Output of a DFT surrogate for real and hypothetical materials (not first-principles results).

Q: What does ML-r2SCAN+rVV10 with HSE06 band edges give for F-43m TmNiSb(100) on I4/mmm SnF4(001) (remark: 4f levels left out)?
A: The valence band offset Ev(TmNiSb) − Ev(SnF₄) is 5.52 eV.

Q: What does ML-r²SCAN give for AgNb on amorphous ZrO2 with 2 O/nm² between them (remark: a learned potential made the glass; this method failed a lab check)?
A: The metal gate effective work function is 4.04 eV.

Task: estimate the ML-r2SCAN+rVV10 result for Ge2 N6 Na4 Sr3(201̄) surface [C2/m].
Answer: surface energy σ 0.78 J/m^2

Q: What does ML-r²SCAN give for Li6Be3(AlO3)4 [P-1]?
A: The hole effective mass mp* is 5.3 m_0.

Task: estimate the ML-r²SCAN result for Cr1 Fe1 In1 Rh2 Zn3 [P4̄2m].
Answer: ΔEf -0.19 eV per atom

Task: estimate the ML-r2SCAN with HSE06 band edges result for C on O's site in CaMgSi2O6 [C2/c] (remark: further charges may be stable).
Answer: acceptor level (0/-) above Ev 3.49 eV

Q: What does ML-r2SCAN+rVV10 give for C₃HO₆Pr [Pnma]?
A: The hole effective mass mp* is 4.0 m_0.

Task: estimate the ML-r2SCAN+rVV10 result for a neutral missing S atom in silicon(IV) sulfide [P4₂/nmc] (S-rich conditions).
Answer: ΔEf 2.19 eV

Q: What does ML-r²SCAN give for a neutral missing O atom in Tl(acac) [Iba2] (O-rich conditions)?
A: The ΔEf is 3.36 eV.

Task: estimate the ML-r²SCAN result for Fe1 Ge4 Mn7 [Cmm2].
Answer: electrical resistivity at 300 K 108 μΩ-cm

Task: estimate the ML-r2SCAN+rVV10 result for amorphous Ge21Ga38Se41 (remark: a learned potential made the glass).
Answer: density 4.97 g/cc

Q: What does an ML model of a learned potential give for amorphous Si₀.₃₉Mg₀.₃₇Sr₀.₂₄O₁.₀₁₁N₀.₂₅₃?
A: The density is 3.31 g/cc.

Q: What does ML-r2SCAN+rVV10 give for Br4 Cl3 Cs5 F8 Pb2 Pd1 [P1̄]?
A: The predicted bandgap is 1.13 eV.

Task: estimate the ML-r²SCAN result for Ge2 Mn1 Re1 [P2₁/c].
Answer: predicted bandgap 0.00 eV

Q: What does ML-r²SCAN give for a stack with a mixed oxide of carbon (50%) and yttrium (50%) between amorphous SiO₂ and amorphous HfO₂ (remark: a learned potential made the glass; this method failed a lab check; the HfO2 is largely crystalline)?
A: The gate threshold voltage shift is -0.421 V.

Task: estimate the ML-r2SCAN+rVV10 with HSE06 band edges result for Fe at the Mg position in Hg2 Mg1 Se3 [Imm2] (remark: further charges may be stable).
Answer: donor level (+/0) above Ev 0.65 eV

Task: estimate the ML-HSE result for K2 P2 S7 Sc1 [P1̄].
Answer: predicted bandgap 3.22 eV

Q: What does ML-r2SCAN+U give for Mn2ScSnO6 [P1]?
A: The elastic shear modulus is 71 GPa.

Task: estimate the ML-r2SCAN+rVV10 result for monoclinic XeF₄ (102̄) grown on orthorhombic Ca₃GeO (121) (remark: this method failed a lab check).
Answer: work per unit area to separate the interface into two free surfaces 4.58 J/m^2

Task: estimate the ML-HSE06 + spin-orbit coupling result for the junction between GaP₀.₈₇₅As₀.₁₂₅ and Ge, (001) orientation, at the in-plane lattice constant of GaP (remark: this method failed a lab check).
Answer: valence band offset Ev(GaAs₀.₁₂₅P₀.₈₇₅) − Ev(Ge) -1.19 eV

Q: What does ML-r²SCAN give for Cu4 Li5 P6 [Immm]?
A: The compression modulus is 76 GPa.

Task: estimate the ML-r2SCAN with HSE06's shift result for amorphous Sn₅₄Si₂₆Se₂₀ (remark: a learned potential made the glass; this method failed a lab check).
Answer: predicted Tauc optical gap 0.35 eV

Q: What does ML-r2SCAN with HSE06 band edges give for Ce at the Li position in lithium orthothioborate [Pnma] (remark: further charges may be stable)?
A: The acceptor level (0/-) above Ev is 3.70 eV.

Q: What does ML-r2SCAN+rVV10 give for LaAlO₃ (101̄4) covered by Ni (001) (remark: this method failed a lab check)?
A: The reversible work per unit area to separate the interface into two free surfaces is 1.69 J/m^2.

Task: estimate the ML-GGA-PBEsol result for HfV26C27 [Fm-3m].
Answer: elastic shear modulus 222 GPa

Q: What does ML-r2SCAN+rVV10 give for Ta-terminated tungsten carbide-structured TaN (101̄2) covered by Fe (110) (remark: this method failed a lab check)?
A: The reversible work per unit area to separate the interface into two free surfaces is 4.27 J/m^2.

Task: estimate the ML-r2SCAN on a learned potential's paths result for O diffusion via vacancies in Ba2 O6 Ti1 Zr1 [Fm3̄m] (ion charge: -2, path: the easiest).
Answer: migration energy ΔEm 0.69 eV

Q: What does ML-r²SCAN give for Fe and B on each other's sites in triiron boride [Fm3̄m] (charge: 0)?
A: The formation energy of a pair of neighbouring anti-site defects is 1.99 eV.

Task: estimate the ML-HSE result for Hf1 Mg3 N6 Sn2 [Pmc2₁].
Answer: predicted bandgap 2.69 eV

Q: What does ML-r2SCAN+rVV10 give for F12 H6 Pb1 Zn1(0001) surface [R3̄]?
A: The ionization potential is 9.85 eV.

Task: estimate the ML-r²SCAN result for a dilute P solute in fcc metallic silver.
Answer: enthalpy of dissolution of the solute from its elemental form 0.77 eV

Q: What does ML-r²SCAN give for Be2 Mg5 O34 Si12 Y2(001) surface [P1̄]?
A: The surface energy σ is 1.13 J/m^2.